Estimated by a model fitted to DFT

Q: What does estimated r²SCAN+rVV10 give for hexagonal Ru₇B₃(10-10) on cubic V₃Sn(100)?
A: The ideal work of separation is 5.3 J/m².

Task: estimate the estimated r²SCAN+rVV10 result for orthorhombic WP₂(010) on tetragonal YB₄(110).
Answer: ideal work of separation 2.47 J/m²

Task: estimate the estimated r²SCAN+rVV10 result for L12 VRh₃(100) on cubic PdCu₃(110).
Answer: ideal work of separation 4.34 J/m²

Q: What does estimated r²SCAN+rVV10 give for hexagonal Ti₂AlC(0001) on orthorhombic NbB(001)?
A: The ideal work of separation is 4.12 J/m².

Q: What does estimated r²SCAN+rVV10 give for cubic LaMg(110) on tetragonal CoPt(001)?
A: The ideal work of separation is 3.81 J/m².

Q: What does estimated r²SCAN+rVV10 give for CuPd(110) bonded to Si₂N₂O(010) (remark: this method failed its lab check)?
A: The ideal work of separation is 2.04 J/m².

Task: estimate the estimated r²SCAN+rVV10 result for tetragonal MnIr(101) on ζ-Fe2N-type W₂C(010).
Answer: ideal work of separation 4.51 J/m²

Q: What does estimated r²SCAN+rVV10 give for face-centered cubic Pb(100) on triclinic HfZrO₄(101) [baddeleyite (-101)] (remark: this method failed a lab check: work of separation)?
A: The ideal work of separation is 0.6 J/m².